# Estimates from a network trained on simulations for possibly hypothetical materials (not simulated directly)

Nb₆P₂S (space group C2/m); ML-r²SCAN; interband ε2 (1 eV): 44.9
DyY₂MgZr₆Pt₄ (space group I4̄); ML-r²SCAN; interband ε2 (1 eV): 36.8
TiRh6Pt (space group Amm2); ML-r²SCAN; interband ε2 (1 eV): 78
SrAlPt₂Zn₂ (space group P3̄m1); ML-r²SCAN; interband ε2 (1 eV): 21.9
AgSbTePt₂S₇ (space group P4₂/mmc); ML-r²SCAN; interband ε2 (1 eV): 8.0
BeAg6Zn (space group P4/mmm); ML-r²SCAN; interband ε2 (1 eV): 15.5
Sc4Ti2Fe7Ru6Rh (space group P3m1); ML-r²SCAN; interband ε2 (1 eV): 39.3
TaRh₉Al₂ (space group P4/mmm); ML-r²SCAN; interband ε2 (1 eV): 59
La₂MgCu₃P₄ (space group P4̄m2); ML-r²SCAN; interband ε2 (1 eV): 9.9
Ru8Pt2Sn (space group P63/m); ML-r²SCAN; interband ε2 (1 eV): 86
YAu₂Zn₆ (space group P4/mmm); ML-r²SCAN; interband ε2 (1 eV): 32.2
ScNb₂BiTe₈ (space group P4₁); ML-r2SCAN+rVV10; interband ε2 (1 eV): 15.1
Sm₂Tc₃Si₄ (space group P2₁/c); ML-r²SCAN; interband ε2 (1 eV): 27.8
NbPdAg₁₁ (space group C2/m); ML-r²SCAN; interband ε2 (1 eV): 46.3
Y₃Rh₂Ag (space group P4/mmm); ML-r²SCAN; interband ε2 (1 eV): 25.5
Pd₇ZnAs₂ (space group I4/mmm); ML-r²SCAN; interband ε2 (1 eV): 35.9
LaCu₂Au (space group Pmmn); ML-r²SCAN; interband ε2 (1 eV): 37.8
Ac₃InCo₃Te₅ (space group P4/mmm); ML-r2SCAN+rVV10; interband ε2 (1 eV): 8.5
Co₂ReIr₅Pt₂ (space group P2/m); ML-r²SCAN; interband ε2 (1 eV): 78
Ca₂Ir₃AlSi₄ (space group P4̄m2); ML-r²SCAN; interband ε2 (1 eV): 39.6
Al₄In₆Ga₃Ni₂Ge₂Rh₃ (space group P6̄); ML-r²SCAN; interband ε2 (1 eV): 37.2
CaTiMnAsPt (space group I-43m); ML-r²SCAN; interband ε2 (1 eV): 18.5
La₂Ni₄GaFe (space group P3̄m1); ML-r²SCAN; interband ε2 (1 eV): 28.1
Sc₈RuPt₂ (space group Ia3̄); ML-r²SCAN; interband ε2 (1 eV): 24.7
AuZnAs₂ (space group R3m); ML-r²SCAN; interband ε2 (1 eV): 15.3
Sc₅PSe₄ (space group Pban); ML-r²SCAN; interband ε2 (1 eV): 13.1
La₃YIn₁₂ (space group P4/mmm); ML-r²SCAN; interband ε2 (1 eV): 37.0
Nb₂TaPt₅ (space group Ibam); ML-r²SCAN; interband ε2 (1 eV): 35.7
CeSb₃ (space group P6₃/mmc); ML-r²SCAN; interband ε2 (1 eV): 36.2
MnCo₄Ru (space group F4̄3m); ML-r²SCAN; interband ε2 (1 eV): 48.3
MnPd3Ti2 (space group P4/mmm); ML-r²SCAN; interband ε2 (1 eV): 38.1
IrBaAl₂ (space group R3m); ML-r²SCAN; interband ε2 (1 eV): 23.4